# Estimates from a network trained on simulations for known or invented materials

Ca2SbN3 (Cmc2_1); ML-r2SCAN meta-GGA; largest longitudinal e: 1.65 C/m²